Machine-learning estimates, not calculations

Task: estimate the surrogate HSE06 result for the complex formed by Cu in an interstitial position and N in an interstitial position (Cu_{i}–N_{i}) in monoclinic HfO2 (remark: shallow levels aren't counted).
Answer: transition level (5+/4+) above E_v 0.53 eV